Estimates for ideal, clean interfaces

Compound & Theory & Remark & W_sep [J/m2] \\
\hline
cubic Cu(111) with a cubic PdGa(111) overlayer & ML-predicted r2SCAN+rVV10 & - & 2.83 \\
cubic YZn(110) with a rhombohedral PtTe(0001) overlayer & ML-predicted r2SCAN+rVV10 & - & 1.91 \\
tetragonal BaSe₃(100) with an orthorhombic Co₂Si(101) overlayer & ML-predicted r2SCAN+rVV10 & this method failed a lab check: work of separation & 2.25 \\
cubic Na₂O(110) with a rhombohedral MoS₂(0001) overlayer & ML-predicted r2SCAN+rVV10 & - & 0.4 \\
Pd(111)/N-ended TaN(0001) (tungsten carbide type) stack & ML-predicted r2SCAN+rVV10 & this method has passed no lab check, and failed one on pairs that react & 2.51 \\
monoclinic Y₂Si₂O₇(110) with a hexagonal Ni₃N(101̄1) overlayer & ML-predicted r2SCAN+rVV10 & this method failed a lab check: work of separation & 1.7 \\
Fm-3m Fe3Si(110) on Fm-3m Rh(100) & ML-predicted r2SCAN+rVV10 & - & 5.16 \\
orthorhombic CsCuO(100) with a tetragonal AgTaF₆(001) overlayer & ML-predicted r2SCAN+rVV10 & - & 1.05 \\